Provenance: each value below was estimated by a machine-learned model emulating the named method, and none was calculated or measured. Some random noise has been added.

For a system consisting of a layer of Sn(100) on a substrate of β-gallia-type Ga2O3(100) with O at a dose of 7.3e14 cm^-2 sandwiched between them (remark: not checked against measurements), the surrogate r2SCAN relaxed adhesion energy (work per area to split the interface, minimized over which surface keeps the impurity) is 0.5 J/m2.
The predicted segregation energy (final minus initial energy as the dopant leaves the semiconductor interior for the best interface site) for an extra F atom between lattice sites at the Pd/Si(111) interface (remark: an idealized interface), using surrogate r2SCAN, is -1.29 eV.
For reference, the surrogate r2SCAN+rVV10 relaxed interfacial work of separation for MoB2(10-14) (rhombohedral MoB2 structure) coated with AgMg(110), with an amount of P equivalent to 0.67 ML at the boundary (remark: this method has passed no lab check, and failed one on pairs that react) is 1.6 J/m².
Within the surrogate HSE06 approximation, the binding energy (separated minus paired, all defects neutral) for Si3N4 containing one La atom in place of a host Si atom and one vanadium atom in an interstitial position as nearest neighbours takes the value 4.6 eV.
The surrogate r2SCAN prediction for the film-substrate work of separation (including relaxation, with the impurity remaining on the surface where it is more stable) of the Sb(0001)/GaN(11-20) (wurtzite structure) interface with O at a dose of 1.2e15 cm^-2 (remark: not checked against measurements) is about 0.1 J/m2.
Property: interstitial binding energy (relative to the existing neutral cluster and a distant neutral interstitial, positive if bound); system: a vacancy with three As on neighbouring lattice sites in Ge after capturing the N interstitial; surrogate HSE06 value: 1.0 eV.
The value we adopt for the surrogate r2SCAN+rVV10 relaxed separation work (lower of the values for leaving the impurity on the film or on the substrate) of the Al(111)/MoSi2(101) (molybdenum disilicide structure) junction incorporating 4.9e14 S atoms per square centimetre (remark: this method has passed no lab check, and failed one on pairs that react) is 1.2 J/m2.
For the neutral-pair binding energy (positive when the pair is more stable than its separate neutral parts) of C substituting for O with In at a site normally held by Zr as its nearest neighbour in HfZrO4, surrogate HSE06 yields 1.40 eV.
If you need the cluster binding energy (isolated neutral vacancy and dopants minus the neutral cluster) for a dopant-vacancy complex of composition Be2ZnV in germanium, surrogate HSE06 gives 2.5 eV.
Surrogate HSE06 neutral-interstitial binding energy for a single Ga4V defect in silicon after capturing Nb at an interstitial site: about 1.9 eV.
For a single Be2GaV defect in germanium, surrogate HSE06 gives the vacancy-dopant cluster binding energy (amount by which the neutral cluster lies below all its isolated neutral parts) as 1.9 eV.
The surrogate r2SCAN+rVV10 number for the relaxed separation energy per unit area of an interface holding B at an areal density of 13.1 nm^-2 between Pd(001) and wurtzite-type ZnO(10-10) (remark: this method failed a lab check: a work of adhesion's change between two substrates) is 2.62 J/m².
With the surrogate r2SCAN+rVV10 functional, the relaxed separation work for a film of Ni(111) on ZnAl2O4(001) (spinel structure) with an amount of H equivalent to 1/4 ML at the interface (remark: this method failed a lab check: a work of adhesion's change between two substrates) works out to 1.56 J/m².
The interfacial work of separation (both surfaces relaxed, impurity retained by the one that binds it more strongly) that surrogate r2SCAN+rVV10 assigns to the La(111)/anti-rutile-type Ti2N(101) interface with Zr impurities at 7.0e14 cm⁻² (remark: this method has passed no lab check, and failed one on pairs that react) is 2.6 J/m2.
For reference, the surrogate r2SCAN+rVV10 relaxed work of separation for the Os(0001)/GeO2(110) (rutile structure) stack with an amount of B equivalent to 2/3 ML between the layers (remark: this method failed a lab check: a work of adhesion's change between two substrates) is about 2.39 J/m².
Q: What is the surrogate r2SCAN+rVV10 work of adhesion (energy per area to part the interface into relaxed surfaces, leaving the impurity where the energy is lower) for V(110) on PbF2(111) (fluorite structure) with 4.4e14 atoms/cm² of B trapped beneath the film (remark: this method failed a lab check: a work of adhesion's change between two substrates)? A: about 1.8 J/m2.
The surrogate r2SCAN+rVV10 data give the relaxed work of separation for a film of Au(001) on Si-ended FeSi-type CoSi(111) with H impurities at 5.3e14 cm⁻² at the interface (remark: this method has passed no lab check, and failed one on pairs that react) as 2.1 J/m2.
For an interface holding a sheet density of 7.8e14 C atoms per cm² between K(110) and TiSi(001) (FeB structure) (remark: not checked against measurements), surrogate r2SCAN gives the work of separation (relaxed separated slabs minus the joined interface, per unit area, with the impurity on its preferred side) as about 1.0 J/m2.
